Estimates for ideal, clean interfaces

* CsCl-type TbZn (110)/cubic TiRu (110) junction: ML-predicted r2SCAN+rVV10 work of separation per unit area 3.4 J/m²
* Pm-3m HoRh(111) on C2/m Ni3Sn4(001): ML-predicted r2SCAN+rVV10 work of separation per unit area 2.9 J/m²